Estimated by a model fitted to DFT

estimated hybrid DFT (HSE06) run on diamond cubic silicon, pair made of the Co interstitial and the Cl interstitial finished: binding energy E_b (> 0 is attractive) for neutral pair from neutral constituents = 0.93 eV
surrogate hybrid DFT (HSE06) run on α-gallium(III) nitride, pair made of Sc substituting for Ga and Cl substituting for N finished: binding energy E_b (> 0 is attractive) for (Cl_N–Sc_Ga)^{••} from Cl_N^{••} + Sc_Ga^{×} = 0.18 eV